# A fitted model's guesses for possibly hypothetical materials (not first-principles results)

Calculations on amorphous SiO2/HfO2 with an oxide layer of 50% Ag and 50% Sc with ML-r2SCAN (remark: a learned potential made the glass; this method failed a lab check; the HfO2 is largely crystalline) yield a Vth change of -0.736 V.
With ML-r2SCAN, we obtain for amorphous SiO2/HfO2 with a mixed-oxide dipole layer (75% Bi, 25% Mg) (remark: a learned potential made the glass; this method failed a lab check; the HfO2 is largely crystalline) a Vth change of -0.658 V.